ML estimates for real and hypothetical materials (not first-principles results)

| Compound | Functional | Remark | Electron barrier [eV] |
|---|---|---|---|
| P63/mmc Ti2AlC(0001) on I-42d CuAlS2(101) | ML-r2SCAN+rVV10 with HSE06 band edges | this method failed a lab check | 1.35 |
| Pbam Ru5Si3(010) on Cmcm Gd3NbO7(010) | ML-r2SCAN+rVV10 with HSE06 band edges | this method failed a lab check; 4f levels left out | 1.59 |
| cubic HfN (100)/tetragonal SnO (001) interface | ML-r2SCAN+rVV10 with HSE06 band edges | this method failed a lab check | -0.30 |
| cubic Ag (100)/cubic AlAs (110) interface | ML-r2SCAN+rVV10 with HSE06 band edges | this method failed a lab check | 0.98 |
| monoclinic NbAs₂ (10-1)/monoclinic MgV₂O₆ (001) interface | ML-r2SCAN+rVV10 with HSE06 band edges | this method failed a lab check | 0.90 |
| cubic Nb (100)/monoclinic Sc₂Si₂O₇ (110) interface | ML-r2SCAN+rVV10 with HSE06 band edges | this method failed a lab check | 1.26 |
| P63/mmc Zr(10-10) on F-43m InP(100) | ML-r2SCAN+rVV10 with HSE06 band edges | this method failed a lab check | 0.48 |
| cubic Au (110)/trigonal GeO₂ (10-11) interface | ML-r2SCAN+rVV10 with HSE06 band edges | this method failed a lab check | 2.03 |
| R-3m PtCoO2(0001) on F-43m CdTe(110) | ML-r2SCAN+rVV10 with HSE06 band edges | this method failed a lab check | 0.05 |
| hexagonal Co (0001)/cubic Ge (100) interface | ML-r2SCAN+rVV10 with HSE06 band edges | this method failed a lab check | 0.64 |
| cubic CoSi₂ (111)/tetragonal SnO₂ (110) interface | ML-r2SCAN+rVV10 with HSE06 band edges | this method failed a lab check | -0.29 |
| cubic Co₂FeAl (100)/rhombohedral Al₂O₃ (0001) interface | ML-r2SCAN+rVV10 with HSE06 band edges | this method failed a lab check | 4.00 |
| cubic ScSe (100)/cubic Na₂Te (110) interface | ML-r2SCAN+rVV10 with HSE06 band edges | this method failed a lab check | 0.42 |
| cubic HfN (100)/orthorhombic AlInN₂ (010) [wurtzite (10-10)] interface | ML-r2SCAN+rVV10 with HSE06 band edges | this method failed a lab check | 0.46 |
| TaN (10-10) (P-62m)/triclinic HfZrO₄ (101) [baddeleyite (-101)] interface | ML-r2SCAN+rVV10 with HSE06 band edges | this method failed a lab check | 1.21 |
| cubic Au (111)/tetragonal Bi₂MgO₆ (101) interface | ML-r2SCAN+rVV10 with HSE06 band edges | this method failed a lab check | -0.68 |
| P63/mmc La(0001) on P63/mmc CuScO2(10-10) | ML-r2SCAN+rVV10 with HSE06 band edges | this method failed a lab check | 1.24 |
| tetragonal Ni₃P (100)/tetragonal Cu₂CdGeTe₄ (001) interface | ML-r2SCAN+rVV10 with HSE06 band edges | this method failed a lab check | 0.19 |
| Fm-3m TiN(100) on P2/c GdTaO4(001), fit 3 | ML-r2SCAN+rVV10 with HSE06 band edges | this method failed a lab check; 4f levels left out | 0.76 |
| tetragonal MnIr (110)/orthorhombic YScO₃ (100) interface | ML-r2SCAN+rVV10 with HSE06 band edges | this method failed a lab check | 2.86 |
| tetragonal NbPd₃ (001)/hexagonal CuScO₂ (11-20) interface | ML-r2SCAN+rVV10 with HSE06 band edges | this method failed a lab check | 1.44 |
| cubic TaN (100)/monoclinic LaTaO₄ (100) interface, fit 3 | ML-r2SCAN+rVV10 with HSE06 band edges | this method failed a lab check | 0.29 |
| cubic Ca (111)/cubic GaSb (110) interface | ML-r2SCAN+rVV10 with HSE06 band edges | this method failed a lab check | 0.38 |
| cubic Ni (100)/AlGaSb₂ (001) (P-4m2) [zincblende (100)] interface | ML-r2SCAN+rVV10 with HSE06 band edges | this method failed a lab check | 0.64 |
| cubic Ag (110)/cubic AlSb (100) interface, fit 2 | ML-r2SCAN+rVV10 with HSE06 band edges | this method failed a lab check | 1.08 |
| I4/mcm CoSn2(110) on Cmce BaSiN2(010) | ML-r2SCAN+rVV10 with HSE06 band edges | this method failed a lab check | 3.33 |
| cubic Ag (100)/cubic BaTe (100) interface | ML-r2SCAN+rVV10 with HSE06 band edges | this method failed a lab check | 0.44 |
| Fm-3m LaSe(100) on P4/nmm NaMgAs(001) | ML-r2SCAN+rVV10 with HSE06 band edges | this method failed a lab check | 0.00 |
| cubic NdSb (100)/cubic NaI (100) interface | ML-r2SCAN+rVV10 with HSE06 band edges | this method failed a lab check; 4f levels left out | 1.82 |
| P63/mmc La(0001) on C2/c Sc2SiO5(11-1) | ML-r2SCAN+rVV10 with HSE06 band edges | this method failed a lab check | 1.21 |
| orthorhombic PtSi (011)/tetragonal ZnCN₂ (110) interface | ML-r2SCAN+rVV10 with HSE06 band edges | this method failed a lab check | 2.45 |
| hexagonal NbGe₂ (0001)/rhombohedral AlF₃ (0001) interface | ML-r2SCAN+rVV10 with HSE06 band edges | this method failed a lab check | 3.39 |